{"compound": "CsLi2AlS3", "space_group": "No. 62", "method": "ML-r2SCAN with spin–orbit coupling", "valence-band spin-splitting constant [eV Å]": 0.0000}
{"compound": "CsRb4KAs2", "space_group": "No. 187", "method": "ML-r2SCAN+rVV10 shifted to the HSE06 gap", "long-wavelength refractive-index anisotropy": 0.159}
{"compound": "Ag2CrPd9", "space_group": "No. 123", "method": "ML-r2SCAN", "C11 [GPa]": 196}
{"compound": "Mg4Ta6N12O", "space_group": "I-43m", "method": "ML-r2SCAN", "Debye temperature θ_D [K]": 441}
{"compound": "Mo3SnN", "space_group": "Pm-3m", "method": "ML-r2SCAN", "reflectivity (650 nm) [%]": 62.7}
{"compound": "LiNbTe6Se", "space_group": "No. 194", "method": "ML-r2SCAN", "polaron mass for electrons [m_e]": 0.393}
{"compound": "La5Si4", "space_group": "No. 14", "method": "ML-r2SCAN", "smallest intraband plasma frequency [eV]": 1.10}
{"compound": "Pd3Ir5", "space_group": "No. 65", "method": "ML-r2SCAN", "B [GPa]": 295}
{"compound": "SeRu2Si2", "space_group": "I4/mmm", "method": "ML-r2SCAN", "free-carrier plasma energy without interband screening [eV]": 3.82}
{"compound": "TiZr2Rh", "space_group": "No. 40", "method": "ML-r2SCAN", "compressional wave velocity [km/s]": 4.90}
{"compound": "Pd16S7(110) on a BaTe2(112) substrate, lattice match 3", "method": "ML-r2SCAN+rVV10", "shortest nearest-neighbor distance across the interface [Å]": 2.60}
{"compound": "MgCd3Ge2As4P2", "space_group": "No. 15", "method": "ML-r2SCAN shifted to the HSE06 gap", "ideal solar conversion efficiency of a 0.5 micron thick PV cell without phonon-assisted absorption [%]": 20.8}
{"compound": "La2MgAu3Ge4", "space_group": "Amm2", "method": "ML-r2SCAN+rVV10", "density of states at the Fermi level [per eV per atom]": 0.309}
{"compound": "Se2MoO6", "space_group": "No. 15", "method": "ML-r2SCAN+U", "C13 [GPa]": 20}
{"compound": "Ca3MgIn2", "space_group": "P-31m", "method": "ML-r2SCAN", "B [GPa]": 33}
{"compound": "YAgCu4", "space_group": "No. 216", "method": "ML-r2SCAN", "reflection dip wavelength λ_dip [nm]": 603}